# Learned estimates of DFT results for materials that may not exist (not calculations)

GdPdBi [F-43m], at 300 K by ML-r²SCAN+rVV10 -> lattice thermal conductivity without isotope scattering 6.6 W/(m·K)
K3Ca2Cu3CF23 [Cmcm], at 300 K by ML-r2SCAN meta-GGA -> lattice thermal conductivity without isotope scattering 0.77 W/(m·K)
ScAgTe2 [I-4], at 300 K by ML-r²SCAN+rVV10 -> lattice thermal conductivity without isotope scattering 0.60 W/(m·K)
P2S3 [P21/c] by ML-r²SCAN+rVV10 -> average LTC at room temperature excluding isotope scattering, from r2SCAN Boltzmann transport calculations 4.4 W/(m·K)